Estimated by a model fitted to DFT

{"compound": "ThN (100) (Fm-3m) on a SnO (001) (P4/nmm) substrate", "method": "surrogate r²SCAN+rVV10", "remark": "this method failed a lab check: work of separation", "work of separation (WoS) [J/m2]": 1.02}
{"compound": "ZrW2 (110) (Fd-3m) on a CaBr2 (110) (Pnnm) substrate", "method": "surrogate r²SCAN+rVV10", "remark": "this method failed a lab check: work of separation", "work of separation (WoS) [J/m2]": 0.87}
{"compound": "Gd2BiO2 (101) (I4/mmm) on an AlAs (110) (F-43m) substrate", "method": "surrogate r²SCAN+rVV10", "remark": "this method failed a lab check: work of separation", "work of separation (WoS) [J/m2]": 0.95}
{"compound": "Sc2C (10-10) (P-3m1) on a GaP (100) (F-43m) substrate", "method": "surrogate r²SCAN+rVV10", "remark": "this method failed a lab check: work of separation", "work of separation (WoS) [J/m2]": 2.95}
{"compound": "Pt3Sn (111)/B-terminated VB2 (0001) (aluminium diboride type)", "method": "surrogate r²SCAN+rVV10", "remark": "this method has passed no lab check, and failed one on pairs that react", "interfacial cleavage energy [J/m2]": 2.86}
{"compound": "ZrMo2 (111) (Fd-3m) on a Co2FeAl (111) (Fm-3m) substrate", "method": "surrogate r²SCAN+rVV10", "work of separation (WoS) [J/m2]": 4.99}
{"compound": "TaN (10-11) (P-62m) on a Zr3AlN (021) (Cmcm) substrate", "method": "surrogate r²SCAN+rVV10", "work of separation (WoS) [J/m2]": 3.72}
{"compound": "TaS3 (10-2) (P21/m) on a NaYS2 (0001) (R-3m) substrate", "method": "surrogate r²SCAN+rVV10", "remark": "this method failed a lab check: work of separation", "work of separation (WoS) [J/m2]": 0.31}
{"compound": "Co2FeAl (110) (Fm-3m) on a NbAs2 (20-1) (C2/m) substrate", "method": "surrogate r²SCAN+rVV10", "work of separation (WoS) [J/m2]": 2.91}
{"compound": "Nb2B3 (010) (Cmcm) on a PdSb2 (110) (Pa-3) substrate", "method": "surrogate r²SCAN+rVV10", "work of separation (WoS) [J/m2]": 3.28}
{"compound": "P6/mmm YCo5(0001) on Cmcm VB(111)", "method": "surrogate r²SCAN+rVV10", "work of separation (WoS) [J/m2]": 4.91}
{"compound": "ScS (100) (Fm-3m) on a BiCuS2 (001) (Pnma) substrate", "method": "surrogate r²SCAN+rVV10", "remark": "this method failed a lab check: work of separation", "work of separation (WoS) [J/m2]": 1.11}
{"compound": "P63/mmc Ru(0001) on Pnma CaTiO3(010)", "method": "surrogate r²SCAN+rVV10", "remark": "this method failed a lab check: work of separation", "work of separation (WoS) [J/m2]": 1.77}
{"compound": "P-6m2 MoP(0001) on I-42d SiO2(101)", "method": "surrogate r²SCAN+rVV10", "remark": "this method failed a lab check: work of separation", "work of separation (WoS) [J/m2]": 2.71}
{"compound": "PrPt2 (110) (Fd-3m) on a ZrB12 (110) (Fm-3m) substrate", "method": "surrogate r²SCAN+rVV10", "work of separation (WoS) [J/m2]": 3.94}
{"compound": "I41md NbAs(001) on Pmc21 ScAlN2(110) [wurtzite (10-10)]", "method": "surrogate r²SCAN+rVV10", "remark": "this method failed a lab check: work of separation", "work of separation (WoS) [J/m2]": 2.87}
{"compound": "YScO3 (110) (Pnma) on an AgScO2 (0001) (R-3m) substrate", "method": "surrogate r²SCAN+rVV10", "work of separation (WoS) [J/m2]": 1.56}
{"compound": "Pm-3m CuAu3(111) on Pbcm PbO(100)", "method": "surrogate r²SCAN+rVV10", "remark": "this method failed a lab check: work of separation", "work of separation (WoS) [J/m2]": 0.63}
{"compound": "CdSe (10-10) (P63mc) on a BeO (10-10) (P63mc) substrate", "method": "surrogate r²SCAN+rVV10", "work of separation (WoS) [J/m2]": 0.42}
{"compound": "Fm-3m Rb2S(110) on Fm-3m Li2S(110)", "method": "surrogate r²SCAN+rVV10", "work of separation (WoS) [J/m2]": 0.52}
{"compound": "Pnma TiSi(210) on P4/nmm TaMoN(001)", "method": "surrogate r²SCAN+rVV10", "work of separation (WoS) [J/m2]": 1.58}
{"compound": "Ni (111)/PdCoO2 (01−12) (delafossite type)", "method": "surrogate r²SCAN+rVV10", "remark": "this method has passed no lab check, and failed one on pairs that react", "interfacial cleavage energy [J/m2]": 2.67}
{"compound": "I4/mmm Pt2Si(100) on Fm-3m KH(110)", "method": "surrogate r²SCAN+rVV10", "remark": "this method failed a lab check: work of separation", "work of separation (WoS) [J/m2]": 1.16}
{"compound": "Pm-3m ZrIr3(100) on Fdd2 PtF4(110)", "method": "surrogate r²SCAN+rVV10", "remark": "this method failed a lab check: work of separation", "work of separation (WoS) [J/m2]": 4.13}